Al3La3NdZn13 (Cm) by ML-r²SCAN -> unscreened plasma frequency 3.1 eV
Co2OScSi (Pnma) by ML-r²SCAN -> plasma energy ħω_p (r2SCAN) 2.2 eV
CrMnMo (Imma) by ML-r²SCAN -> unscreened plasma frequency 2.7 eV
IrSc3 (Cmcm) by ML-r²SCAN -> unscreened plasma frequency 2.2 eV
Sr2Pd4CuAl3 (P-4m2) by ML-r²SCAN -> unscreened plasma frequency 4.8 eV
Ag3Al2Cu17Ni8 (Cm) by ML-r²SCAN -> unscreened plasma frequency 4.5 eV
HfLa4Zn5 (Pmmn) by ML-r²SCAN -> unscreened plasma frequency 2.8 eV
MoPd6Pt (Amm2) by ML-r²SCAN -> unscreened plasma frequency 3.4 eV